Rough figures, taken from calculations and perturbed at random.

If approximate r²SCAN (Ansatz, on VASP's structure) is used for B for Ge in plane 3 (site 2, with 4 Ge as neighbours) at a contact of amorphous Ti0.50Ge0.50 on Ge, sample 1, the resulting electron Schottky barrier shift Δφ$_{Bn}$ is 0.37 eV.
For In_Ge at the a-Ti$_{0.50}$(Si,Ge)0.50/Si$_{0.5}$Ge$_{0.5}$ contact (plane 3, site 3, 2 Ge + 2 Si neighbours, sample 3), we find the approximate r²SCAN (VASP, relaxed) electron Schottky barrier shift Δφ$_{Bn}$ to be about 0.16 eV.
When P for Si in plane 4 (site 2, with 4 Si as neighbours) at a contact of amorphous Co0.50Si0.50 on Si, sample 2 is treated with approximate r²SCAN (Ansatz, on VASP's structure), the electron Schottky barrier shift Δφ$_{Bn}$ is -0.81 eV.
[approximate r²SCAN (VASP, relaxed)] The electron Schottky barrier shift Δφ$_{Bn}$ for the Sn-on-Si defect in atomic layer 4 (site 1, next to 4 Si atoms) of the Si/amorphous Zr$_{0.50}$Si$_{0.50}$ junction, sample 2 is about 0.14 eV.
The short answer is that the approximate r²SCAN (Ansatz, unrelaxed, k points: 4, spin orbit: False) electron Schottky barrier shift Δφ$_{Bn}$ for the In-for-Si substitution in layer 1 of a-Ti$_{0.50}$Si$_{0.50}$/Si interface sample 11 (site 1, NN: 3 Ti + 3 Si) is 0.09 eV.
Our approximate r²SCAN (VASP, relaxed, spin orbit: False) estimate of the electron Schottky barrier shift Δφ$_{Bn}$ for Sb for Si in plane 1 (site 4, with 3 Ti, 1 Ge and 2 Si as neighbours) at a contact of amorphous Ti0.50(Si,Ge)0.50 on Si0.5Ge0.5, sample 21 is about 0.06 eV.
